Estimated by a model fitted to DFT

ML-HSE06 hybrid DFT gives Cl on C's site next to vanadium (V, which isn't a vacancy) on Si's site in 3C-SiC [F-43m] (remark: shallow levels aren't counted) an ε(2+/+) − E_v of 1.95 eV. ML-predicted HSE06 hybrid DFT predicts that the strontium–molybdenum complex (Sr_{Hf}–Mo_{Hf}) in monoclinic hafnium(IV) oxide [P2_1/c, no. 14] (remark: shallow levels aren't counted) has an ε(-/2-) − E_v of 3.75 eV.